All results below come from a machine-learned surrogate that estimates what the named method would give; none is a calculation or measurement. Some random noise has been added.

We consider interstitial H paired with S occupying one O site at nearest-neighbour distance in quartz-type GeO2 (remark: all defects neutral), for which the estimated HSE06 pairwise binding energy is about -0.5 eV.
Note that the estimated r2SCAN work of adhesion (energy per area to part the interface into relaxed surfaces, leaving the impurity where the energy is lower) for an interface holding 9.7e14 atoms/cm² of Cl between Ag(111) and anti-rutile-type Ti2N(101) (remark: not checked against measurements) is 0.6 J/m².
Estimated HSE06 | the first-neighbour pair formed by an added Nb atom on top of the layer and Bi on the S sublattice in monolayer WS2 | association energy (energy released on pairing, with all species neutral) | about 0.16 eV
Within the estimated r2SCAN+rVV10 approximation, the relaxed adhesion energy (work per area to split the interface, minimized over which surface keeps the impurity) for the interface between Au(111) and B-type pentoxide-type Nb2O5(111) containing 0.57 ML of Cl (remark: this method failed a lab check: a work of adhesion's change between two substrates) takes the value 0.5 J/m2.
We consider an interface holding Mn at a coverage of 3/4 ML between Au(111) and Si-ended La2SiO5(010) (X1 oxyorthosilicate structure) (remark: this method failed a lab check: a work of adhesion's change between two substrates), for which the estimated r2SCAN+rVV10 relaxed separation work is 1.1 J/m2.
Within the estimated r2SCAN+rVV10 approximation, the work of adhesion (energy per area to part the interface into relaxed surfaces, leaving the impurity where the energy is lower) for Ca(111) in contact with TiN(110) (rock salt structure) across an interface containing 6.9 atoms of H per square nanometre (remark: this method has passed no lab check, and failed one on pairs that react) takes the value 2.8 J/m².
The estimated HSE06 functional places the pair binding energy for W at an interstitial site and one Cd atom in place of a host Zn atom side by side in zinc-blende ZnS (remark: all defects neutral) at 0.71 eV.
For a system consisting of the vanadium interstitial at the interface between Ir and Si(001) (remark: an idealized interface), the estimated r2SCAN segregation energy per dopant atom is -2.0 eV.
We report the estimated HSE06 pair dissociation energy (energy needed to split the neutral pair into isolated neutral defects) for a defect pair in silicon with the Al interstitial next to an interstitial Cl atom as 0.5 eV.
For the NiAl(110)/ZrC(001) (rock salt structure) junction incorporating B at 12.1 atoms per nm² (remark: not checked against measurements), the separation energy per unit area (after relaxation, impurity kept on the side that minimizes the energy) at the estimated r2SCAN level of theory is 2.5 J/m2.
Here the pair binding energy (energy of the isolated neutral defects minus that of the neutral pair) for an interstitial Mo atom paired with the As_O substitutional defect at nearest-neighbour distance in bixbyite Y2O3 is given by estimated HSE06 as 4.0 eV.
Checked the estimated HSE06 binding energy (energy released when two neutral defects form a neutral pair) for the first-neighbour pair formed by a single Cr atom replacing Si and the Fe_i defect in Si (Fd-3m) and got 2.08 eV.
Method: estimated HSE06; property: total association energy (energy released when the vacancy and all dopants come together, all species neutral); structure: a vacancy decorated with two B on adjacent substitutional sites in silicon; value: 1.1 eV.
